Rough figures, taken from calculations and perturbed at random

When Mo_i migration in garnet Y3Al5O12 (Ia-3d) (q = +2, unpaired electrons: 2) is calculated with approximate r2SCAN, the migration barrier for 3D diffusion is 0.87 eV.

We ran approximate HSE06 on an indium–nitrogen defect pair (In_Sn–N_O) in α-SnO (P4/nmm) and found that its binding energy (neutral defects, positive if bound) is 0.9 eV.

When a carbon–nitrogen defect pair (C_O–N_O) in alpha-Al2O3 (R-3c) is calculated with approximate HSE06 (remark: the host may rearrange around C_O–N_O(+3)), the binding energy ((C_O–N_O)^3+ formed from C_O^3+ + N_O^0, positive if bound) is 3.66 eV.

When a magnesium–silicon defect pair (Mg_B–Si_B) in hexagonal BN is calculated with approximate HSE06 (remark: the host may rearrange around Mg_B–Si_B(-1)), the binding energy ((Mg_B–Si_B)^- formed from Mg_B^- + Si_B^0, positive if bound) is 1.22 eV.

When a magnesium–vacancy defect pair (Mg_In–Vac_In) in bixbyite In2O3 is calculated with approximate HSE06, the (0/-) charge transition level below the CBM is 1.14 eV.

We ran approximate HSE06 on a palladium–hydrogen defect pair (Pd_Si–H_i) in diamond cubic Si and found that its binding energy (Fermi energy at the conduction band edge, positive if bound) is 1.44 eV.

When a carbon–potassium defect pair (C_Si–K_i) in alpha-quartz SiO2 (P3_221) is calculated with approximate HSE06, the (+/0) charge transition level above the VBM is 5.79 eV.

When In on Hf's site next to S on O's site in monoclinic HfO2 (P21/c) is calculated with approximate HSE06 (remark: In_Hf–S_O(+5) can rearrange into a lower defect; In_Hf–S_O(+5) may not be converged; a level of In_Hf–S_O may be missing), the (5+/3+) charge transition level above the VBM is 1.11 eV.